However they are worded, all statements below give machine-learned estimates of the named method's results, not calculations or measurements. Some random noise has been added.

Note that the ML-estimated r2SCAN segregation energy for the NbC (rock salt)/Si(001) interface with a single Cr interstitial (remark: an idealized interface) is about -2.9 eV.
Here the interfacial work of separation for Al3Sc(111) on B-ended aluminium diboride-type HfB2(0001) with 11.8 N atoms per square nanometre trapped beneath the film (remark: this method has passed no lab check, and failed one on pairs that react) is given by ML-estimated r2SCAN+rVV10 as 1.4 J/m².
Applied to Ti-ended aluminium diboride-type TiB2(0001) covered first with 1.08 ML of Ti and then with Zr(0001) (remark: not checked against measurements), ML-estimated r2SCAN gives the relaxed separation work as 3.8 J/m2.
The neutral-pair binding energy (positive when the pair is more stable than its separate neutral parts) that ML-estimated HSE06 assigns to a defect pair in germanium with substitutional Zr on the Ge site next to Cr substituting for Ge is about 1.4 eV.
For the interfacial work of separation for TaN-ended ε-TaN-type TaN(11-21) coated with Cu(111), with a sheet density of 2.9e14 Ti atoms per cm² at the boundary (remark: this method has passed no lab check, and failed one on pairs that react), the ML-estimated r2SCAN+rVV10 value is 3.2 J/m².
